Machine-learning estimates, not calculations

theta-Al2O3, nearest-neighbor pair of substitutional W on the Al sublattice and Sr in place of one Al atom
functional: ML-estimated HSE06
remark: shallow levels aren't counted
transition level above valence band (+2/+1): 2.28 eV

fluorite CeO2, nearest-neighbour pair of a vacancy on the Ce sublattice and a single In atom replacing Ce
functional: ML-HSE06
remark: shallow levels aren't counted
(0/-1) level measured from the valence band maximum: 1.09 eV

silicon, complex of Ag on the Si site and interstitial Mn
functional: surrogate HSE06
remark: shallow levels aren't counted
transition level above valence band (+2/+1): 0.09 eV

quartz (SiO2) in P3221, nearest-neighbor pair of interstitial fluorine and iron replacing a silicon atom
functional: estimated HSE06
remark: shallow levels aren't counted
+1/0 level relative to the VBM: 0.36 eV

4H-SiC, F_C-O_C pair
functional: ML-estimated HSE06
remark: shallow levels aren't counted
thermodynamic charge transition level (+5/+3) from the valence band: 0.17 eV

β-Si3N4, tellurium substituting for nitrogen paired with a potassium interstitial
functional: surrogate HSE06
remark: shallow levels aren't counted
E(0/-2) − E_VBM: 5.41 eV

wurtzite ZnO in P63mc, interstitial Zn atom in the first coordination shell of one Cu atom in an interstitial position
functional: ML-predicted HSE06
remark: shallow levels aren't counted
transition level above valence band (+4/+3): 0.19 eV

rutile SnO2 in P42/mnm, complex of one Cd atom in place of a host Sn atom and one Sb atom in place of a host Sn atom at nearest-neighbour separation
functional: ML-predicted HSE06
remark: shallow levels aren't counted
location of ε(+1/0) above the valence band edge: 0.46 eV

monoclinic HfO2 in P21/c, K_i-O_i pair
functional: ML-predicted HSE06
remark: shallow levels aren't counted
+1/-1 thermodynamic level (from VBM): 2.14 eV

InGaZnO4 in P2/m, Hf on In's site next to Mn on Ga's site, an ordered alloy
functional: surrogate HSE06
remark: shallow levels aren't counted
+3/+2 level, VBM-referenced: 0.13 eV

HfZrO4 in Pc, Be atom occupying a Hf site next to In replacing a Zr atom, an ordered alloy
functional: surrogate HSE06
remark: shallow levels aren't counted
position of the -1/-3 level above the VBM: 1.7 eV

diamond-cubic Ge, N at a Ge site next to a Ti_Ge substitution
functional: ML-HSE06
remark: shallow levels aren't counted
+1/0 ionization level above the VBM: 0.21 eV